Estimated by a model fitted to DFT

When C_Ga-La_Ga in wurtzite gallium mononitride is calculated with ML-HSE06, the binding energy of the complex for C_Ga^+ + La_Ga^0 + e⁻ → (C_Ga-La_Ga)^0 (energy cost of separating the pair) is 1.04 eV.

We ran estimated HSE06 on In_Hf-O_i in HfO2 (hafnium(IV) oxide) (Pca21, no. 29) and found that its binding energy of the complex for In_Hf^- + O_i^2+ → (In_Hf-O_i)^+ (energy cost of separating the pair) is 0.74 eV.

We ran surrogate HSE06 on Sn_i diffusion in zinc-blende ZnS (neutral) and found that its migration barrier is 0.8 eV.

When P on In's site next to interstitial F in zinc-blende InP (F-43m) is calculated with estimated HSE06, the binding energy of the complex for P_In^0 + F_i^- → (P_In-F_i)^- (energy cost of separating the pair) is 0.51 eV.